Predictions of a model fitted to DFT (not first-principles results).

Cd15SrCu8O24 [C2]
functional: ML-r2SCAN+U
shear modulus: 44.1 GPa

GaSe(0001) (P63/mmc) grown on LaCuO3(11-20)
functional: ML-r2SCAN+rVV10
remark: this method failed a lab check
work of separation: 0.33 J/m²

As(0001)/ML GaTe
functional: ML-r2SCAN+rVV10 with HSE06 band edges
remark: this method failed a lab check
electron barrier: 0.68 eV

Fr2BaNb2O7 [C2/m, no. 12], Fr_Ba
functional: ML-HSE
remark: further charges may be stable
transition level above valence band (0/-1): 0.54 eV

ZnGa4As4S [Cm, no. 8]
functional: ML-r2SCAN+rVV10
mean linear thermal expansion at 300 K: 6.7 ppm/K

Ba3Au8Ge3 [Pnnm], Au and Ge on each other's sites, charge: 0
functional: ML-r²SCAN
energy to exchange two nearby atoms: 0.04 eV

CaY5Co4 [P4/mmm, no. 123]
functional: ML-r²SCAN
bulk modulus: 49.9 GPa

Rb4Ga2Sn12Hg2Ge7 [Cc, no. 9], temperature: 300
functional: ML-r²SCAN
mean lattice thermal conductivity with one isotope of each element at 300 K by the Boltzmann equation in r2SCAN: 0.53 W/(m K)

monolayer WSSe (S side down) on Cu(100)
functional: ML-r2SCAN+rVV10
unrelaxed work of separation: 0.96 J/m²

Bi2S3 [R-3c], Bi migration by the vacancy mechanism, charge: 3, path: the easiest
functional: ML-r2SCAN on a learned potential's paths
migration barrier: 1.09 eV

K2O3 [Fdd2, no. 43], neutral V_O, O-rich
functional: ML-r²SCAN
defect formation energy: 0.32 eV

YZrS [P4/nmm, no. 129]
functional: ML-HSE
predicted band gap: 0.00 eV